Q: What does ML-r²SCAN on a learned potential's paths give for Sb_i diffusion in tetragonal V5Ge2Sb3 (#83) (path: the easiest)?
A: The migration barrier is 0.52 eV.

Task: estimate the ML-HSE06 on a learned potential's paths result for Zn_i diffusion in tetragonal Zn2TeSe (#115) (ion charge: 2, path: the easiest).
Answer: migration barrier 0.43 eV

Task: estimate the ML-r²SCAN on a learned potential's paths result for Ni vacancy diffusion in orthorhombic Ni3CoY2Ge2 (#62) (path: the easiest).
Answer: migration barrier 1.08 eV

Task: estimate the ML-r²SCAN on a learned potential's paths result for Mg vacancy diffusion in monoclinic MgAs2 (#15) (path: the easiest).
Answer: migration barrier 0.72 eV

Q: What does ML-HSE06 on a learned potential's paths give for Sc_i diffusion in rhombohedral ScLaTe3 (#161) (ion charge: 3, path: the easiest)?
A: The migration barrier is 1.36 eV.

Q: What does ML-r²SCAN on a learned potential's paths give for Zn vacancy diffusion in hexagonal Zn2CuCa2As3 (#194) (path: the easiest)?
A: The migration barrier is 1.09 eV.

Task: estimate the ML-r²SCAN on a learned potential's paths result for Nb vacancy diffusion in monoclinic DyNbO4 (dysprosium orthoniobate) (#15) (ion charge: 2, path: the easiest).
Answer: migration barrier 2.47 eV

Task: estimate the ML-HSE06 on a learned potential's paths result for Mg migration by the interstitial mechanism in MgSe (Fm-3m) (charge: 2, path: the easiest).
Answer: migration barrier 0.49 eV

Q: What does ML-r²SCAN on a learned potential's paths give for Mg migration by the vacancy mechanism in MgSc2Ge6Ir3 (P-1) (path: the easiest)?
A: The migration barrier is 1.85 eV.

Q: What does ML-r²SCAN on a learned potential's paths give for Au vacancy diffusion in cubic Au (gold) (#225) (path: the easiest)?
A: The migration barrier is 0.54 eV.

Q: What does ML-HSE06 on a learned potential's paths give for S vacancy diffusion in monoclinic KP2HS6 (#15) (ion charge: -2, path: the easiest)?
A: The migration barrier is 0.73 eV.

Q: What does ML-r²SCAN on a learned potential's paths give for Y vacancy diffusion in orthorhombic Y10Si17 (#44) (path: the easiest)?
A: The migration barrier is 2.16 eV.

Q: What does ML-HSE06 on a learned potential's paths give for Ba vacancy diffusion in rhombohedral IrBa3O6 (#148) (ion charge: 2, path: the easiest)?
A: The migration barrier is 1.03 eV.

Task: estimate the ML-HSE06 on a learned potential's paths result for Li migration by the vacancy mechanism in RbLiCdBr4 (Imma) (charge: 1, path: the easiest).
Answer: migration barrier 0.21 eV

Q: What does ML-HSE06 on a learned potential's paths give for N vacancy diffusion in orthorhombic Sn5Re8Zn15N32 (#69) (ion charge: -3, path: the easiest)?
A: The migration barrier is 1.41 eV.

Q: What does ML-r²SCAN on a learned potential's paths give for O vacancy diffusion in rhombohedral NbFePb2O6 (#146) (ion charge: -2, path: the easiest)?
A: The migration barrier is 0.64 eV.

Task: estimate the ML-r²SCAN on a learned potential's paths result for Rb migration by the vacancy mechanism in Rb2BaO2 (P-3m1) (charge: 3, path: the easiest).
Answer: migration barrier 0.30 eV

Q: What does ML-r²SCAN on a learned potential's paths give for Pt vacancy diffusion in orthorhombic Se3Pt5 (#63) (path: the easiest)?
A: The migration barrier is 1.41 eV.

Q: What does ML-HSE06 on a learned potential's paths give for Ag vacancy diffusion in tetragonal Al3AgAs2Se2 (#115) (ion charge: 1, path: the easiest)?
A: The migration barrier is 0.48 eV.

Task: estimate the ML-r²SCAN on a learned potential's paths result for O vacancy diffusion in rhombohedral Gd2O3 (gadolinium(III) oxide) (#167) (ion charge: -2, path: the easiest).
Answer: migration barrier 0.83 eV

Task: estimate the ML-HSE06 on a learned potential's paths result for Cu migration by the vacancy mechanism in YCuS2 (P-421m) (charge: 3, path: the easiest).
Answer: migration barrier 0.80 eV

Q: What does ML-HSE06 on a learned potential's paths give for O vacancy diffusion in monoclinic Mn2FeP3O12 (#12) (ion charge: 2, path: the easiest)?
A: The migration barrier is 0.75 eV.

Q: What does ML-HSE06 on a learned potential's paths give for Pd migration by the interstitial mechanism in Ag2PdCr2S6 (C2/m) (charge: 2, path: the easiest)?
A: The migration barrier is 0.86 eV.

Task: estimate the ML-r²SCAN on a learned potential's paths result for Ru migration by the vacancy mechanism in Y3Ru6C6Se2 (P3112) (path: the easiest).
Answer: migration barrier 2.81 eV